# Estimates from a network trained on simulations for materials that may not exist (not first-principles results)

Formula; Space group; Theory; Predicted band gap [eV]
C7H9NOS; P21/c; ML-r2SCAN meta-GGA; 3.5